Estimates, from a fitted model

For each compound: ML-estimated Debye characteristic temperature [K]; ML-estimated formation enthalpy [eV per atom]; ML-estimated bulk modulus [GPa]; ML-estimated volume per atom [Å³]
Eu<sub>4</sub>P<sub>5</sub>Pd<sub>5</sub>: 239, -1.12, 88, 19.29
Ti<sub>3</sub>InFN: 421, -1.60, 153, 13.62
BaNi<sub>2</sub>Sb<sub>2</sub>: 207, -0.61, 56, 22.6
Nd2Ti2S7: 327, -1.89, 80, 20.5
TaReGe: 303, -0.30, 248, 15.57
Sr<sub>2</sub>BIrO<sub>6</sub>: 362, -2.37, 139, 12.21
As2Ge2NiRh5: 290, -0.51, 187, 14.14
Ni<sub>6</sub>Co<sub>6</sub>C: 425, 0.00, 216, 10.58
LaTa<sub>2</sub>Si<sub>2</sub>: 327, -0.63, 128, 19.53
BaCo2Sb2: 247, -0.47, 56, 22.9
PrBiSe: 201, -1.48, 66, 28.3
Ba<sub>0.445</sub>Eu<sub>0.445</sub>Ir<sub>4</sub>P<sub>12</sub>: 387, -0.73, 158, 16.43
RbMgSbS<sub>3</sub>: 207, -1.09, 23.3, 26.9
BaCrFeS<sub>2</sub>: 306, -1.17, 63, 20.1
Ce<sub>0.75</sub>Dy<sub>0.25</sub>Cu<sub>0.97</sub>Sb<sub>2</sub>: 219, -0.76, 71, 23.7
Cs<sub>3</sub>Ni<sub>2</sub>I<sub>7</sub>: 99.6, -0.99, 11.5, 40.5
AsGa3Nb: 309, -0.37, 96, 17.75
CuTe<sub>3</sub> (P-3c1, no. 165): 187, -0.05, 36.7, 27.4
Ag2GePbSe4: 150, -0.30, 37.9, 25.3
Pb0.1Si0.7Se0.3Te0.9: 151, -0.26, 19.7, 30.9
TbAs<sub>2</sub>Au: 225, -0.82, 94, 20.1
Cu<sub>2.96</sub>Ag<sub>0.04</sub>SbSe<sub>4</sub>: 237, -0.22, 62, 22.7
BaNi<sub>2</sub>: 177, -0.06, 60, 20.0
Zr<sub>0.5</sub>Tb<sub>0.5</sub>Re<sub>2</sub>: 244, -0.27, 219, 18.01
BeSnSe (P2<sub>1</sub>3, no. 198): 300, -0.42, 64, 20.8
Si2Re2Rh2Zn: 358, -0.47, 232, 13.61
AgTe<sub>2</sub>: 167, -0.05, 47.1, 27.2
Al2Mo3Si (P4132): 403, -0.36, 207, 14.47
Cu<sub>10</sub>Si<sub>2</sub>Ir: 339, -0.11, 158, 12.01
Na<sub>3</sub>ZrZn<sub>2</sub>IrO<sub>7</sub>: 405, -2.06, 113, 11.73
LiSi2Rh: 465, -0.57, 131, 13.31
V1.9Nb0.1In20.2: 136, -0.03, 48.3, 24.4